Properties predicted by machine learning for materials that may not exist (not first-principles results).

When interstitial Tm in orthorhombic thulium vanadate (TmVO4) in Cmcm (at the defect's most favorable μ limit) is calculated with ML-r²SCAN with HSE06 band edges (remark: further charges may be stable), the defect formation energy with EF halfway between the VBM and CBM is -0.04 eV.
When the Ga0.0625In0.9375As/In0.4375Al0.4375Ga0.125As0.875P0.125 heterojunction, pseudomorphic on GaAs(001) is calculated with ML-HSE06 + spin-orbit coupling (remark: this method failed a lab check), the valence band offset of In0.9375Ga0.0625As with respect to In0.4375Al0.4375Ga0.125As0.875P0.125 is 0.46 eV.
We ran ML-r2SCAN meta-GGA on NbPtSi in contact with indium phosphide (100) and found that its specific interface energy γi is 1.02 J m-2.
We ran ML-r²SCAN+rVV10 on amorphous Ge25Cr22Al53 (remark: a learned potential made the glass) and found that its formation energy per atom (E_form) is 0.09 eV atom⁻¹.
We ran ML-r2SCAN meta-GGA on rhombohedral Ca2Cu3Ni in R-3m and found that its bulk elastic modulus is 80 GPa.
We ran ML-r2SCAN meta-GGA on orthorhombic Ag3Au4PdSc6Zr2 in Immm and found that its bulk elastic modulus is 108 GPa.
When a (2 1 0)-oriented orthorhombic AuHf3N surface in Pnma is calculated with ML-r2SCAN meta-GGA, the WF is 3.81 eV.
We ran ML-r2SCAN meta-GGA on Ta3Sb in contact with cadmium telluride (001) and found that its specific interface energy γi is 0.94 J m-2.
When monoclinic Ba3F4Mg3RaS4Zn in Cc is calculated with ML-DD-RSH-CAM with spin-orbit coupling, the predicted band gap Eg is 2.31 eV.
When a (0 2 1)-oriented orthorhombic AuCu4Ga surface in Pmmn is calculated with ML-RPBE, the adsorption energy of atomic oxygen at the GGA-RPBE level is 0.77 eV.
When the β-Al0.75In0.5Ga0.75O3/β-AlGa0.75In0.25O3 heterojunction, pseudomorphic on β-Ga2O3(010) is calculated with an ML model of a dielectric-dependent hybrid + spin-orbit coupling (remark: this method failed a lab check), the valence band offset of β-Al0.75In0.5Ga0.75O3 with respect to β-AlIn0.25Ga0.75O3 is 0.12 eV.
When cubic Al6O13Pb4 in I-43m is calculated with ML-r²SCAN+U and HSE06, the ε(0) is 9.7.